Estimates, from a fitted model

Table. ML-estimated volume per atom [Å³].
SiF3 = 16.02
CsHoSeCl2O3 = 24.3
K2Sr2TbAs3O12 = 15.35
Cs3Sn0.12Ba3.88C3O9F5 = 18.09
La3Co4Al13 = 17.27
BrH6GaV3OF5 = 11.60
YCuTeO = 18.44
Tl5V2BSe11S3 = 26.4
Rb3Sm4Sc3O12 = 15.78
AlH15Ru2C6N3 = 9.63
S7BiBrF6 = 21.2
Ag7Cl2F3N2 = 17.13
Rb3VTe4 = 40.8
Y2Ga2Ni = 20.3
K3In3As4 (Pnna, orthorhombic) = 29.9
HgH6C5I2Cl2O2 = 16.74
La21Pt8Sn7C12 = 23.7
Ag2Gd2Ge5Mn6Sn3 = 18.30
RbTaSiO5 = 14.58
H13RuI5Cl2O2 = 17.82
CsB3H2ClO2 = 16.28
BaCdS5B2 = 22.1
Ba2H6Ru = 14.41
BaHf5V2H12Br2O11 = 12.35
LiCu3P3O8F6 = 11.81
BiTeH7C4Cl2O2 = 14.28
YbAlAg2 = 19.80
C2H6ON5La = 10.23
AuZn13 = 15.07
Sc2Ni12Si7 = 12.26
CaLaGaNd2O7 = 13.78
Li0.9Ag0.1GeBO4 = 10.25